Surrogate-model predictions

With surrogate r2SCAN+rVV10, we obtain for a film of Co(0001) on Bi2O3(−101) (remark: this method failed a lab check: a work of adhesion's change between two substrates) an ideal work of separation of 1.16 J/m^2.

With surrogate r2SCAN+rVV10, we obtain for Mg(0001) (P63/mmc) covered by Tc(0001) (P63/mmc) an ideal work of separation of 2.75 J/m^2.

Calculations on BeS(100) (F-43m) covered by PbF4(001) (I4/mmm) with surrogate r2SCAN+rVV10 yield an ideal work of separation of 1.63 J/m^2.

With surrogate r2SCAN+rVV10, we obtain for Re(10-11) (P63/mmc) covered by Cr2AlC(0001) (P63/mmc) an ideal work of separation of 6.36 J/m^2.

With surrogate r2SCAN+rVV10, we obtain for R-3m Ge4As2Te7(0001) on R-3 CrBr3(0001) an ideal work of separation of 0.23 J/m^2.

With surrogate r2SCAN+rVV10, we obtain for TaC(100) (Fm-3m) covered by Ag(110) (Fm-3m) an ideal work of separation of 1.58 J/m^2.

Calculations on RbTmS2(10-14) (R-3m) covered by Hf(10-10) (P63/mmc) with surrogate r2SCAN+rVV10 (remark: this method failed a lab check: work of separation) yield an ideal work of separation of 1.61 J/m^2.

With surrogate r2SCAN+rVV10, we obtain for Imma BaAg2(011) on Imma Zn2SnO4(001) [spinel (100)] (remark: this method failed a lab check: work of separation) an ideal work of separation of 1.78 J/m^2.